Learned estimates of DFT results for known or invented materials

ML-r2SCAN predicts that Sr24Li2PuMg3O33 (space group P4mm) has a clamped-ion permittivity ε_∞ computed with the r2SCAN functional of 3.67.
ML-HSE06 gives LiScSnS₄ (space group Imma) a high-frequency dielectric constant of 5.81.
ML-HSE06, on the structure from r2SCAN+rVV10 gives ordered Hg₀.₅Cd₀.₅S (space group Pnma) an electronic contribution to the relative permittivity at the HSE06 level of 6.35.
ML-HSE06 gives C24H16Cu4N30 (space group P-1) a high-frequency dielectric constant of 3.06.
ML-r2SCAN+U predicts that 21R hexagonal perovskite Ba₇Ca₂Mn₅O₂₀ has a high-frequency dielectric constant of 4.51.
ML-r2SCAN and r2SCAN+rVV10 predicts that K₂P₂S₆ (space group Immm) has a high-frequency dielectric constant of 3.95.
ML-r2SCAN predicts that RbNa₄Mg₂F₉ (space group P3̄c1) has a high-frequency dielectric constant of 1.92.
ML-HSE06 predicts that Ba₄La₃ScTe₆O₄ (space group I4̄) has a high-frequency dielectric constant of 5.99.
ML-HSE06 gives CaAl₃O₈ (space group Cm) a high-frequency dielectric constant of 2.77.
ML-r2SCAN gives AlC₂As (space group I4̄2d) a clamped-ion permittivity ε_∞ computed with the r2SCAN functional of 7.25.
ML-r2SCAN predicts that Si8Ni3Sb21As7S (space group Pnma) has a clamped-ion permittivity ε_∞ computed with the r2SCAN functional of 17.8.
ML-r2SCAN predicts that P2S3 (space group Pnma) has a clamped-ion permittivity ε_∞ computed with the r2SCAN functional of 8.9.
ML-r2SCAN0 predicts that Na₂HfF₆ (space group P3̄m1) has a high-frequency dielectric constant of 2.00.
ML-r2SCAN predicts that Tm2SiO5 (space group Imm2) has a clamped-ion permittivity ε_∞ computed with the r2SCAN functional of 3.35.
ML-r2SCAN predicts that C₁₂H₁₃N₃ (space group P1̄) has a clamped-ion permittivity ε_∞ computed with the r2SCAN functional of 2.97.
ML-r2SCAN predicts that Na8MgHg3S8 (space group Cc) has a high-frequency dielectric constant of 4.27.
ML-r2SCAN gives NaCl₃O₈ (space group P4̄) a clamped-ion permittivity ε_∞ computed with the r2SCAN functional of 2.41.
ML-r2SCAN and r2SCAN+rVV10 predicts that Pd₂SiO₆ (space group C2/m) has a high-frequency dielectric constant of 6.93.
ML-HSE06 predicts that Sr₄La₃YZr₇O₂₄ (space group Cm) has a high-frequency dielectric constant of 4.09.
ML-r2SCAN predicts that Ca₁₈NiPb₈O₃₆ (space group C2/m) has a high-frequency dielectric constant of 4.31.
ML-HSE06 predicts that Cs₆Rb₃SbRh₄F₂₄ (space group I4̄) has a high-frequency dielectric constant of 2.35.
ML-HSE06 predicts that TlCaSn₂(SO₄)₆ (space group R3) has a high-frequency dielectric constant of 2.70.
ML-HSE06 gives Cs2LiBiF6 (space group Fm-3m) a high-frequency dielectric constant of 2.49.
ML-r2SCAN gives Ca₄CdS₅ (space group Immm) a high-frequency dielectric constant of 5.03.
ML-r2SCAN gives RbYV₂O₇ (space group Cmcm) a clamped-ion permittivity ε_∞ computed with the r2SCAN functional of 3.25.
ML-HSE06, on the structure from r2SCAN gives Sc₁₄Zn₇Cr₇CoO₄₃ (space group P2/m) a high-frequency dielectric constant of 5.19.
ML-r2SCAN predicts that Cs₂Lu₄Si₈PN₁₇ (space group P1) has a clamped-ion permittivity ε_∞ computed with the r2SCAN functional of 4.58.
ML-r2SCAN predicts that Sr₂CaSi₂OS₆ (space group P4̄2₁m) has a clamped-ion permittivity ε_∞ computed with the r2SCAN functional of 4.08.
ML-r2SCAN gives Tl₂ZrO₃ (space group Pnma) a clamped-ion permittivity ε_∞ computed with the r2SCAN functional of 5.63.
ML-r2SCAN and r2SCAN+rVV10 gives Ag₂SnTe₃ (space group Pmna) a high-frequency dielectric constant of 12.3.
ML-HSE06 predicts that NdYAl₂Te₆ (space group P1̄) has a high-frequency dielectric constant of 7.60.
ML-r2SCAN+U and HSE06 predicts that NaMnP₂O₇ (space group C2) has a high-frequency dielectric constant of 3.02.